Estimates, from a fitted model

Columns: ML-estimated electronic permittivity; ML-estimated band gap [eV]
As$_3$CsH$_6$O$_2$ is 3.68 2.59
CoBi$_{0.04}$Sb$_{1.96}$Te$_4$ is 30.5 0.26
Bi$_2$CoCrO$_6$ is 6.2 1.60
BFe$_2$O$_9$Sm$_2$Tb is 4.41 2.28
LaMgO$_5$V is 3.95 3.24
RbCl$_{0.97}$Br$_{0.03}$ is 2.19 8.18
Br$_7$Pd$_3$ is 5.8 1.52
Hf$_{0.9}$Y$_{0.1}$O$_{1.9}$ is 4.39 5.79
NiO$_5$Sb$_2$ [#63] is 4.63 2.51
NbS$_{1.2}$O$_{0.8}$ is 14.5 0.69
ZnTe$_{0.9}$S$_{0.1}$ is 7.1 2.20
In0.57Ga0.43N is 6.0 1.69
Nb$_{1.8}$Zn$_{0.2}$Pb$_{1.83}$O$_{6.39}$ is 5.7 3.43
KVSnO4 is 3.57 1.69
MnBi$_{0.01}$Sb$_{1.99}$Te$_4$ is 30.2 0.15
B$_6$Ni$_4$O$_{13}$ is 3.21 4.21
F$_{12}$FeNa$_4$Zn$_3$ is 1.98 4.64
Ba$_{0.8}$Ni$_{0.2}$SnO$_3$ is 3.85 3.04
CdSeO$_4$ (cadmium selenate) [#2] is 3.24 4.03
Sr2Al0.3Gd0.7SbO6 is 3.74 4.52
GeC (germanium carbide) is 7.3 2.58
Sn$_{0.6}$Ir$_{0.4}$O$_2$ is 6.0 1.25
MgGeP2 is 8.2 2.08
B2Ba2Se5 is 4.86 2.67
LaO$_3$Tb [#62] is 4.23 5.35
AsNI0.4F1.6 is 3.40 3.28
F$_3$KSr is 1.92 10.26
FeSbSe is 22.6 0.26
Br$_2$Ca$_5$O$_9$Ta$_2$ is 3.63 4.48
AgSe$_2$Y is 7.2 1.86
Al$_{0.5888}$In$_{0.13}$Ga$_{0.0512}$Fe$_{0.23}$N is 5.5 2.31
CN$_5$Sr$_6$ is 4.91 1.69